Compound	Symmetry	Functional	Remark	Minimum lattice thermal conductivity [W/mK]
Ce2O11Te4	C2/c	ML-r2SCAN+U	-	0.751
AlAu2InPd12	P21/c	ML-r²SCAN	probably metallic, and in good metals electrons carry most of the heat	0.728
SrUNbO6	P-31c	ML-r2SCAN+U	-	0.90
Sc3NiPt2	P4/mmm	ML-r²SCAN	probably metallic, and in good metals electrons carry most of the heat	0.769
Al4Cu2NbZr	P4mm	ML-r²SCAN	probably metallic, and in good metals electrons carry most of the heat	1.27
LaPdPt2Si2	P-3m1	ML-r²SCAN	probably metallic, and in good metals electrons carry most of the heat	0.714
Ge2Na9O11P	P1	ML-r²SCAN	-	1.17
F6GePd	P-1	ML-r2SCAN+U	-	0.826
Bi4CuN2O4	P21/c	ML-r2SCAN+rVV10	-	0.563
MnS4SnZn	Imma	ML-r²SCAN	probably metallic, and in good metals electrons carry most of the heat	0.803
Ba2GeSi	Amm2	ML-r2SCAN+rVV10	probably metallic, and in good metals electrons carry most of the heat	0.421
KCuPO4	Cm	ML-r2SCAN+U	-	0.94
Al2CuZn	R-3m	ML-r²SCAN	probably metallic, and in good metals electrons carry most of the heat	1.08
H26N4O14	P212121	ML-r2SCAN+rVV10	-	1.37
Al5Zr4	I4/mmm	ML-r²SCAN	probably metallic, and in good metals electrons carry most of the heat	1.02
Ca4Sc3PdPt5	R-3m	ML-r²SCAN	probably metallic, and in good metals electrons carry most of the heat	0.576